Surrogate-model predictions

{"formula": "wurtzite GaN", "sg": "P63mc", "case": "Mn on Ga's site next to Na on Ga's site", "xc": "ML-predicted HSE", "binding energy (positive if they attract) (Mn_Ga(+1) + Na_Ga(0) → Mn_Ga–Na_Ga(+1)) [eV]": 1.35}